ML-r²SCAN gives Th4Zr2Si2Cl5 (P-3m1) a Drude plasma frequency of 2.13 eV.
ML-r²SCAN gives CaMg6In2Ga4 (C2/m) a Drude plasma frequency of 5.15 eV.
ML-r²SCAN predicts that Zr15Nb3Ge6C10 (R-3m) has a Drude plasma frequency of 3.02 eV.
ML-r²SCAN gives Ir3Te2Se4 (C2/m) a Drude plasma frequency of 1.74 eV.
ML-r²SCAN, from the Fermi surface gives Ti4MoC4N (R-3m) a mean intraband plasma frequency of 4.19 eV.
ML-r²SCAN gives Zr4Mn3Ag2Pt6 (P1) a Drude plasma frequency of 2.56 eV.
ML-r²SCAN gives Fe3Au6Sn (Pm-3n) a Drude plasma frequency of 3.73 eV.
ML-r²SCAN predicts that Hf7Tc3Rh6 (Pm-3m) has a Drude plasma frequency of 3.93 eV.
ML-r²SCAN predicts that Ti2Zn2Sn (Cmmm) has a Drude plasma frequency of 2.62 eV.
ML-r²SCAN predicts that MoBaV6 (P4/mmm) has a Drude plasma frequency of 2.84 eV.
ML-r²SCAN predicts that Li3Y7Ge2S8 (R3m) has a Drude plasma frequency of 1.31 eV.
ML-r²SCAN, from the Fermi surface gives YZr2C3 (C2/m) a mean intraband plasma frequency of 4.60 eV.